Surrogate-model predictions

Crystal & Theory & Ideal work of separation (W$_{sep}$) [J m⁻²] \\
\hline
Cmcm NbB(010) on Im-3m K(110) & ML-estimated r2SCAN+rVV10 & 0.75 \\